## amorphous Zn0.74Ti0.26O1.26
ML-r²SCAN+rVV10 results
remark: a learned potential made the glass
formation energy: -2.15 eV/atom

## RuPaBa2O6 (P1)
ML-HSE results
predicted band gap: 1.92 eV

## marcasite-type CuSe2(101) on an α-BaCu2S2(100) substrate, fit 3
ML-r²SCAN+rVV10 with HSE06 band edges results
remark: this method failed a lab check
electron barrier: 1.65 eV

## Pb2TaGa3Ca3O14 (P321)
ML-r²SCANh results
predicted band gap: 3.46 eV